Machine-learning estimates, not calculations

ErNiSb(110) [F-43m] deposited on PbTe(110) [Fm-3m]; estimated r2SCAN+rVV10; work of separation 1.7 J/m²
TaB2(10-12) [P6/mmm] deposited on VN(100) [Fm-3m]; estimated r2SCAN+rVV10; work of separation 2.5 J/m²
TiAl3(001) [I4/mmm] deposited on LaSeF(10-10) [P6_3/mmc]; estimated r2SCAN+rVV10 (remark: this method failed a lab check: work of separation); work of separation 0.8 J/m²
Ru(0001)–MgSiN2(100) interface; estimated r2SCAN+rVV10 (remark: this method failed its lab check); work of separation 2.6 J/m²
Fm-3m Rh(110) on R-3m RbSmO2(10-14); estimated r2SCAN+rVV10 (remark: this method failed a lab check: work of separation); work of separation 1.5 J/m²
P63/mmc Ru(10-11) on Pmmn Ag3Sn(021); estimated r2SCAN+rVV10; work of separation 3.1 J/m²
TiC(100) [Fm-3m] deposited on V3Ge(100) [Pm-3n]; estimated r2SCAN+rVV10; work of separation 2.9 J/m²
ZrSi(001) [Cmcm] deposited on InGaO3(0001) [P6_3/mmc]; estimated r2SCAN+rVV10 (remark: this method failed a lab check: work of separation); work of separation 1.8 J/m²
Au(001)–LaGaO3(120) interface; estimated r2SCAN+rVV10 (remark: this method failed a lab check: a work of adhesion's change between two substrates); work of separation 0.9 J/m²
CuPd(110)–Al-terminated Ta2AlC(0001) interface; estimated r2SCAN+rVV10 (remark: this method has passed no lab check, and failed one on pairs that react); work of separation 4.2 J/m²
Fd-3m SrPd2(110) on Pm-3m Sc3InN(110); estimated r2SCAN+rVV10; work of separation 2.6 J/m²
R-3m B6As(10-11) on Fm-3m Ar(110); estimated r2SCAN+rVV10; work of separation 0.2 J/m²
R-3m NaErS2(10-14) on Fm-3m KCl(100); estimated r2SCAN+rVV10; work of separation 0.3 J/m²
LaCd(100) [Pm-3m] deposited on HfO2(001) [P4_2/nmc]; estimated r2SCAN+rVV10 (remark: this method failed a lab check: work of separation); work of separation 1.7 J/m²
LaPt2(110) [Fd-3m] deposited on ZnGeP2(110) [I-42d]; estimated r2SCAN+rVV10 (remark: this method failed a lab check: work of separation); work of separation 2.3 J/m²
Pb(001) on WB(112) (α-MoB structure); estimated r2SCAN+rVV10 (remark: this method has passed no lab check, and failed one on pairs that react); work of separation 1.6 J/m²